Values estimated by a neural network for known or invented materials (not simulated directly):

Compound & Space group & Functional & Result \\
\hline
Ti5Mg4Zn & P4/mmm & ML-r²SCAN & shear elastic modulus 42.3 GPa \\
ordered BiTe0.5Se0.5 & R-3m & ML-r²SCAN+rVV10 & shear elastic modulus 12.6 GPa \\
monoclinic Zn3Mo2O9(001)/hexagonal GaN(11-20) interface & - & ML-r²SCAN+rVV10 with HSE06 band edges & valence band discontinuity ΔEv (positive if higher in Zn3Mo2O9) -1.07 eV \\
Ca4LiO5 & I4/m & ML-HSE06 & estimated VBM–CBM gap 0.00 eV \\